Predictions of a model fitted to DFT (not calculations):

ML-r2SCAN gives the (1 1 2) surface of orthorhombic NiYb (Cmmm) a surface energy of 1.1 J/m2.
ML-r2SCAN gives the (1 1 2) surface of orthorhombic DyIrMg (Pnma) a surface energy of 1.3 J/m2.